Estimated by a model fitted to DFT

compound & symmetry & system & theory & migration barrier [eV] \\
\hline
zincblende zinc telluride & - & migration of the Sb interstitial, 2+ charge state & surrogate r²SCAN & 0.88 \\
θ-aluminum(III) oxide & - & migration of the Ta interstitial, 2+ charge state & ML-predicted r²SCAN & 1.4 \\
zincblende aluminium arsenide & - & migration of the Br interstitial, 3+ charge state & ML-estimated HSE & 1.81 \\
HfO2 & P21/c & C migration by the vacancy mechanism, monoclinic, on O's site, paired with a vacancy of O, charge +2 & ML-estimated r²SCAN & 2.44 \\
wurtzite gallium mononitride & - & migration of the Lu interstitial, 3+ charge state & estimated r²SCAN & 1.53 \\
4H-carborundum & - & V_Si-mediated Zn_Si diffusion, 1+ charge state & ML-estimated r²SCAN & 4.76 \\
wurtzite aluminium nitride & - & migration of the Mo interstitial, 3+ charge state & surrogate r²SCAN & 2.1 \\
YF3 & Pnma & Au migration by the interstitial mechanism, orthorhombic, charge +2 & ML-predicted r²SCAN & 1.58 \\
TiO2 & P42/mnm & Se migration by the interstitial mechanism, rutile, charge +6 & estimated r²SCAN & 1.14 \\
ZnS & F-43m & Cu migration by the interstitial mechanism, zinc-blende, charge +2 & ML-r²SCAN & 0.48 \\
YOF & R-3m & Na migration by the interstitial mechanism, rhombohedral, charge +1 & ML-HSE & 1.84 \\
Au & Fm-3m & Sc migration by the vacancy mechanism, fcc, on Au's site, paired with a vacancy of Au & ML-estimated r²SCAN & 0.86 \\
ZnSe & F-43m & C migration by the interstitial mechanism, zinc-blende, charge +4 & surrogate r²SCAN & 1.47 \\
garnet Y3Al5O12 & - & migration of the Mo interstitial, 6+ charge state & ML-estimated r²SCAN & 1.89 \\
hexagonal lanthanum sesquioxide & - & migration of the P interstitial, 3+ charge state & ML-estimated HSE & 1.88 \\
zircon-type hafnium(IV) silicate & - & migration of the Mn interstitial, 2+ charge state & ML-estimated r²SCAN & 0.37 \\